formula & symmetry & case & method & remark & result \\
\hline
Ag (111)–BeO (11$\bar{2}$0) (wurtzite structure) interface & - & - & ML-r2SCAN+rVV10 with HSE06 band edges & - & electron barrier 4.98 eV \\
Sr0.5Pb0.5HfO3/KNbO3 on BaSnO3(001) & - & - & an ML model of a dielectric-dependent hybrid+SOC & this method failed a lab check & electron barrier from the first layer into the second -2.16 eV \\
Ca2InN & Cmcm & (021) surface & ML-r2SCAN & - & work function 2.97 eV \\
Zr9Sc21Zn10Bi6Ru3 & P-62m & - & ML-r2SCAN & - & bulk modulus 86 GPa \\